Calculated results with some random noise added

Compound & Case & Functional & Transition level for -1/-2 relative to the VBM [eV] \\
\hline
baddeleyite-type HfO2 & Ti atom occupying a Hf site & approximate HSE06 & 4.96 \\